Machine-learning estimates, not calculations

Q: What does surrogate r²SCAN+rVV10 give for TiAl3(001) deposited on Sr3P4(110) (remark: this method failed a lab check: work of separation)?
A: The W_sep is 1.53 J m-2.

Q: What does surrogate r²SCAN+rVV10 give for Zn(0001) deposited on Fe4N(111)?
A: The W_sep is 3.4 J m-2.